formula	symmetry	case	functional	result
WSe₂ (tungsten(IV) selenide)	#194	(0001) surface plane	ML-r²SCAN	adsorption energy of H by r2SCAN 1.59 eV
InCo₂Sm₆ (100)	#71	-	an ML model of the study of adsorption in HSE06+D4 (starting from r²SCAN's structures)	adsorption energy of Cl by HSE06+D4 -3.38 eV
Cu₂ErGe₂ (411)	#139	-	ML-RPBE	adsorption energy of CO by RPBE -0.61 eV
Nb3Hg4C2	R-3m	(0001) surface	an ML model of the study of adsorption in HSE06+D4 (starting from r²SCAN's structures)	adsorption energy of O by HSE06+D4 2.32 eV
W₄Sm₉B (101̄0)	#194	-	ML-RPBE	adsorption energy of C by RPBE 1.20 eV
CsAs₅ (010)	#26	-	an ML model of the study of adsorption in HSE06+D4 (starting from r²SCAN+rVV10's structures)	adsorption energy of CO by HSE06+D4 -0.14 eV
Sr₆Ge₂NS (001)	#14	-	ML-RPBE	adsorption energy of S by RPBE -2.36 eV
Ga₂Mn₅Ge (001)	#139	-	an ML model of the study of adsorption in HSE06 (starting from r²SCAN's structures)	adsorption energy of NH3 by HSE06 -0.77 eV